ML-r²SCAN + SOC gives SrRhF5 in C2/c a valence spin splitting coefficient α of 0.000 eV Å.
ML-r²SCAN + SOC gives C8H10S3 in P-1, #2 a valence spin splitting coefficient α of 0.000 eV Å.
ML-r²SCAN + SOC predicts that Cd1 Cl5 Cs3 in I4/mcm, #140 has a valence spin splitting coefficient α of 0.000 eV Å.
ML-r²SCAN + SOC gives Cl19 Na1 Np6 in Pmc21, #26 a valence spin splitting coefficient α of 0.080 eV Å.
ML-r²SCAN + SOC gives Li3GaF6 in P21/c a valence spin splitting coefficient α of 0.000 eV Å.
ML-r²SCAN + SOC gives Rb10 Se1 Te4 in I4/m, #87 a valence spin splitting coefficient α of 0.000 eV Å.
ML-r²SCAN + SOC predicts that Cl3 Lu1 in R-3, #148 has a valence spin splitting coefficient α of 0.000 eV Å.
ML-r²SCAN + SOC predicts that Rb2Ag2PdF6 in C2/m has a valence spin splitting coefficient α of 0.000 eV Å.
ML-r²SCAN + SOC gives As2 Ba2 Se5 in P21, #4 a valence spin splitting coefficient α of 0.149 eV Å.
ML-r²SCAN + SOC predicts that Lu2 O5 Zr1 in C2/c, #15 has a valence spin splitting coefficient α of 0.000 eV Å.
ML-r²SCAN + SOC predicts that Na3 Sb1 Se4 Zn1 in P21/c, #14 has a valence spin splitting coefficient α of 0.000 eV Å.
ML-r²SCAN + SOC gives Br2 O2 Ra2 Sr1 in C2/m, #12 a valence spin splitting coefficient α of 0.000 eV Å.
ML-r²SCAN + SOC predicts that Ca3PbCl8 in R-3m has a valence spin splitting coefficient α of 0.000 eV Å.
ML-r²SCAN + SOC predicts that K2CaP2O6 in R-3m has a valence spin splitting coefficient α of 0.000 eV Å.
ML-r²SCAN + SOC predicts that H8 N6 O4 in Fdd2, #43 has a valence spin splitting coefficient α of 0.038 eV Å.
ML-r²SCAN + SOC predicts that Se3 Tl2 in Cc, #9 has a valence spin splitting coefficient α of 0.242 eV Å.
ML-r²SCAN + SOC gives Ac2AsF2I in P-3m1 a valence spin splitting coefficient α of 0.000 eV Å.
ML-r²SCAN + SOC gives F6 Ga1 Na1 Sr1 in P-31c, #163 a valence spin splitting coefficient α of 0.000 eV Å.
ML-r²SCAN + SOC predicts that Al2 S6 U1 in C2/m, #12 has a valence spin splitting coefficient α of 0.000 eV Å.
ML-r²SCAN + SOC predicts that C8H7Cl2NO in P21/c, #14 has a valence spin splitting coefficient α of 0.000 eV Å.
ML-r²SCAN + SOC gives As6 Hf1 O25 Sn4 in P-1, #2 a valence spin splitting coefficient α of 0.000 eV Å.
ML-r²SCAN + SOC gives Na4Si2H8O in P-1 a valence spin splitting coefficient α of 0.000 eV Å.
ML-r²SCAN + SOC predicts that Ba1 H2 Ra1 Te1 in P-1, #2 has a valence spin splitting coefficient α of 0.000 eV Å.
ML-r²SCAN + SOC gives C15H18FeNaN in P-1 a valence spin splitting coefficient α of 0.000 eV Å.
ML-r²SCAN + SOC predicts that Li2CdGeSe4 in I-42m has a valence spin splitting coefficient α of 0.119 eV Å.
ML-r²SCAN + SOC predicts that B2 Ga2 Li2 O7 in P21/c, #14 has a valence spin splitting coefficient α of 0.000 eV Å.
ML-r²SCAN + SOC predicts that Ba1 Cu1 La1 Te3 in P-1, #2 has a valence spin splitting coefficient α of 0.000 eV Å.
ML-r²SCAN + SOC predicts that Cd2 Hg1 Se4 Yb1 in Cc, #9 has a valence spin splitting coefficient α of 0.227 eV Å.
ML-r²SCAN + SOC predicts that Mg14 O16 Sr1 Zn1 in P4/mmm, #123 has a valence spin splitting coefficient α of 0.000 eV Å.
ML-r²SCAN + SOC gives Al1 Ga1 O6 Y2 in Fm-3m, #225 a valence spin splitting coefficient α of 0.000 eV Å.
ML-r²SCAN + SOC predicts that Cl1 H2 O2 Tb1 in C2/c, #15 has a valence spin splitting coefficient α of 0.000 eV Å.
ML-r²SCAN + SOC gives Br3 F2 Ru1 in P21/c, #14 a valence spin splitting coefficient α of 0.000 eV Å.